None of the values below was calculated or measured; each is a machine-learned estimate of what the named method would yield. Some random noise has been added.

Here the incremental interstitial binding energy for one Zr atom in an interstitial position trapped by a single S2V defect in silicon (remark: all defects neutral) is given by surrogate HSE06 as about 2.79 eV.
Note that the surrogate HSE06 binding energy (separated minus paired, all defects neutral) for one W atom in an interstitial position immediately neighbouring an interstitial F atom in SiGe (F-43m) is 1.2 eV.
We consider the Na-on-Ge substitution and an interstitial Li atom on neighbouring sites in SiGe, ordered as zinc blende (the real alloy is random), for which the surrogate HSE06 defect-pair binding energy (all species neutral, positive for attraction) is 1.84 eV.
The surrogate HSE06 result for the stepwise interstitial binding energy of one Nb atom in an interstitial position held at the vacancy-dopant cluster Mg3V in Ge (remark: all defects neutral) is 2.5 eV.
Entry for the Hf_i defect with the Pt-on-Si substitution as its nearest neighbour in SiGe (F-43m): surrogate HSE06 binding energy (neutral pair relative to its separate neutral parts, positive if bound) = 2.1 eV.
We report the surrogate HSE06 pair binding energy for the nearest-neighbour configuration of substitutional Ni and Li occupying one Ge site in Ge (remark: all defects neutral) as 1.06 eV.
For the Li interstitial adjacent to vanadium occupying one Si site in SiGe, the binding energy (separated minus paired, all defects neutral) at the surrogate HSE06 level of theory is 0.63 eV.
For the neutral-state binding energy of a defect pair in SiGe, ordered as zinc blende (the real alloy is random) with one F atom in place of a host Si atom next to Ta at a site normally held by Ge, surrogate HSE06 yields 2.3 eV.
